Values estimated by a neural network for real and hypothetical materials (not calculations):

When Pt(001) on HfN(001) (rock salt structure) is calculated with ML-r2SCAN+rVV10, the interface distance d_int is 2.18 Å.
When wurtzite-structured BeO(10−10) with a Bi(0001) overlayer is calculated with ML-r2SCAN+rVV10, the interface distance d_int is 3.24 Å.
When scheelite-structured CaWO4(001) with a Cu(111) overlayer is calculated with ML-r2SCAN+rVV10, the interface distance d_int is 2.21 Å.
We ran ML-r2SCAN+rVV10 on rock salt-structured NaCl(110) with a Sc(0001) overlayer and found that its interface distance d_int is 2.19 Å.
When CoO-ended delafossite-structured PtCoO2(01−11) with a TiAl(101) overlayer is calculated with ML-r2SCAN+rVV10, the interface distance d_int is 1.30 Å.
We ran ML-r2SCAN+rVV10 on B-ended aluminium diboride-structured NbB2(0001) with a V(110) overlayer and found that its interface distance d_int is 1.55 Å.
When rock salt-structured KBr(001) with a Nb(110) overlayer is calculated with ML-r2SCAN+rVV10, the interface distance d_int is 2.93 Å.
When Rh(001) on B-ended Mo2B(001) (CuAl2 structure) is calculated with ML-r2SCAN+rVV10, the interface distance d_int is 1.38 Å.
We ran ML-r2SCAN+rVV10 on Sr-ended orthorhombic perovskite-structured SrHfO3(101) with a Ba(110) overlayer and found that its interface distance d_int is 2.66 Å.
When C40-structured VSi2(0001) with a CuPd(110) overlayer is calculated with ML-r2SCAN+rVV10, the interface distance d_int is 1.99 Å.
We ran ML-r2SCAN+rVV10 on zircon-structured ZrSiO4(101) with a RuAl(110) overlayer and found that its interface distance d_int is 2.12 Å.
When Al(111) on TiSi2(111) (C54 structure) is calculated with ML-r2SCAN+rVV10, the interface distance d_int is 1.71 Å.